Estimates, from a fitted model

For each compound: ML-estimated shear modulus [GPa]; ML-estimated fusion temperature [K]; ML-estimated formation enthalpy [eV/atom]; ML-estimated incompressibility [GPa]; ML-estimated heat conductivity [W m⁻¹ K⁻¹]
MoC, 238 2913 -0.19 351 130
Si2Au, 48.5 1078 -0.03 113 16
LaCuP, 49.7 1706 -1.1 91 2.7
Ti₃AlCP, 114 2274 -1.0 159 20
Zr₀.₂₅V₀.₇₅C₀.₈₇, 173 2831 -0.67 244 21
Rb₂MgSb₄Se₈, 11.7 852 -0.65 22.8 0.58
AlH2, 15.8 531 0.00 22.4 13
Yb₀.₉₉Dy₀.₀₁, 9.8 1066 -0.04 16.3 1.5